Surrogate-model predictions

{"compound": "Ir4Si5 (001) [P2_1/m]/Li (100) [Im-3m] junction", "method": "ML-estimated r2SCAN+rVV10", "work of separation (WoS) [J m⁻²]": 2.39}
{"compound": "NdB6 (111) [Pm-3m]/MgAl2Se4 (0001) [R-3m] junction", "method": "ML-estimated r2SCAN+rVV10", "remark": "this method failed a lab check: work of separation", "work of separation (WoS) [J m⁻²]": 0.31}
{"compound": "Ta3B2 (100) [P4/mbm]/NaF (100) [Fm-3m] junction", "method": "ML-estimated r2SCAN+rVV10", "remark": "this method failed a lab check: work of separation", "work of separation (WoS) [J m⁻²]": 1.05}
{"compound": "PtSe2 (0001) [P-3m1]/RuSb2 (110) [Pnnm] junction", "method": "ML-estimated r2SCAN+rVV10", "remark": "this method failed a lab check: work of separation", "work of separation (WoS) [J m⁻²]": 0.43}
{"compound": "TiH2 (112) [I4/mmm]/CsICl2 (10-11) [R-3m] junction", "method": "ML-estimated r2SCAN+rVV10", "remark": "this method failed a lab check: work of separation", "work of separation (WoS) [J m⁻²]": 1.85}
{"compound": "Ni3P (110) [I-4]/YP (100) [Fm-3m] junction", "method": "ML-estimated r2SCAN+rVV10", "work of separation (WoS) [J m⁻²]": 1.94}
{"compound": "Pt (110) [Fm-3m]/Cu2ZnSnSe4 (100) [I-4] junction", "method": "ML-estimated r2SCAN+rVV10", "remark": "this method failed a lab check: work of separation", "work of separation (WoS) [J m⁻²]": 2.46}
{"compound": "CoSn2 (101) [I4/mcm]/RbLuSe2 (10-14) [R-3m] junction", "method": "ML-estimated r2SCAN+rVV10", "remark": "this method failed a lab check: work of separation", "work of separation (WoS) [J m⁻²]": 0.43}